1. C10H18CuCl4O14V4 (space group No. 2): ML-r²SCAN+rVV10 effective mass of holes 18.6 m0
2. Ca2H3B5O11 (space group C2): ML-r²SCAN effective mass of holes 6.2 m0
3. Ca2AlGeP (space group No. 11): ML-r²SCAN effective mass of holes 0.262 m0
4. Cs2MnO2 (space group No. 2): ML-r²SCAN+rVV10 effective mass of holes 14.8 m0
5. BaLiLa3W2O12 (space group No. 146): ML-r²SCAN effective mass of holes 5.7 m0
6. C16H17BrN2O4 (space group No. 2): ML-r²SCAN+rVV10 effective mass of holes 10.4 m0
7. Rb2Mg2Se3 (space group No. 62): ML-r²SCAN+U effective mass of holes 2.35 m0
8. GdScF6 (space group No. 225): ML-r²SCAN effective mass of holes 5.2 m0
9. PtSiSeN2 (space group C2/m): ML-r²SCAN+rVV10 effective mass of holes 0.78 m0
10. Ba2SrMn2Cl12 (space group P21): ML-r²SCAN+U+rVV10 effective mass of holes 11.0 m0
11. Ba2RhTeO6 (space group No. 166): ML-r²SCAN effective mass of holes 2.74 m0
12. Cr4AgBiW6O26 (space group No. 63): ML-r²SCAN effective mass of holes 13.0 m0
13. Na2NiIrO6 (space group No. 146): ML-r²SCAN+U effective mass of holes 6.6 m0
14. CaZn2WN4 (space group No. 31): an ML model of a calculation of effective masses (r²SCAN on HSE06's structure, without spin-orbit coupling) average hole effective mass 1.74 m0
15. Ra2BaIrO6 (space group No. 87): ML-r²SCAN effective mass of holes 4.0 m0
16. Be2MnCl6 (space group C2/c): ML-r²SCAN+U+rVV10 effective mass of holes 10.6 m0
17. BaIn2Te2Se2 (space group Cccm): ML-r²SCAN+rVV10 effective mass of holes 0.75 m0
18. BaMn2SbP (space group No. 107): ML-r²SCAN effective mass of holes 0.82 m0
19. Na3BP2O8 (space group C2/c): ML-r²SCAN effective mass of holes 10.6 m0
20. LiTcF5 (space group No. 15): ML-r²SCAN effective mass of holes 11.0 m0
21. CeP2O7 (space group No. 19): ML-r²SCAN+U effective mass of holes 8.2 m0
22. Ca(NH2SO3)2·4H2O (space group No. 15): ML-r²SCAN+rVV10 effective mass of holes 19.4 m0
23. NaAg3Sc4S8 (space group No. 166): ML-r²SCAN effective mass of holes 0.61 m0
24. Th(CO3)2 (space group I-42d): ML-r²SCAN effective mass of holes 3.6 m0
25. HfScTi2N5 (space group No. 9): ML-r²SCAN effective mass of holes 0.70 m0
26. Al2TlZn2AgS6 (space group No. 36): ML-r²SCAN effective mass of holes 1.94 m0
27. CeThCo2O6 (space group R-3): ML-r²SCAN+U effective mass of holes 4.5 m0
28. Mg2Ta2Cr9Cu3O18 (space group No. 21): ML-r²SCAN+U effective mass of holes 6.7 m0
29. H4C6N2OF2 (space group P21212): ML-r²SCAN+rVV10 effective mass of holes 6.3 m0
30. Mg2(SbO3)F (space group R-3c): ML-r²SCAN effective mass of holes 1.85 m0
31. Cs2OsF6 (space group P-3m1): ML-r²SCAN effective mass of holes 37 m0
32. C8H9NIn (space group No. 14): ML-r²SCAN+rVV10 effective mass of holes 4.3 m0